Machine-learning estimates, not calculations

Within surrogate HSE06, a H_i interstitial beside Pd at a C site in C (Fd-3m) (remark: shallow levels aren't counted) is found to have a transition level above valence band (+1/0) of 1.52 eV.
A single Li atom replacing Al as a nearest neighbour of Sb occupying one Al site in α-Al2O3 was studied in ML-predicted HSE06 (remark: shallow levels aren't counted), where its transition level for +1/0 relative to the VBM equals 0.72 eV.
Within estimated HSE06, W at a site normally held by Zn as a nearest neighbour of one Li atom in an interstitial position in ZnTe (F-43m) (remark: shallow levels aren't counted) is found to have a +2/+1 level, VBM-referenced of 0.54 eV.
The nearest-neighbour configuration of the O vacancy and an extra Ga atom between lattice sites in beta-Ga2O3 (C2/m) was studied in ML-estimated HSE06 (remark: shallow levels aren't counted), where its transition level above valence band (+3/+1) equals 3.56 eV.